Estimates for ideal, clean interfaces

{"compound": "Pnma Ru₂Si(010) deposited on Pm3̄m FeCo(110)", "method": "surrogate r²SCAN+rVV10", "work per unit area to separate the interface into two free surfaces [J/m²]": 4.6}
{"compound": "Fd3̄m MgAl₂O₄(100) deposited on P4/nmm ThOSe(001)", "method": "surrogate r²SCAN+rVV10", "work per unit area to separate the interface into two free surfaces [J/m²]": 1.8}
{"compound": "Pm3̄m ThTe(111) deposited on I4/mcm CoSn₂(100)", "method": "surrogate r²SCAN+rVV10", "work per unit area to separate the interface into two free surfaces [J/m²]": 2.6}
{"compound": "Cmcm ScGe₂(021) deposited on Cmcm ZrSi₂(021)", "method": "surrogate r²SCAN+rVV10", "work per unit area to separate the interface into two free surfaces [J/m²]": 2.9}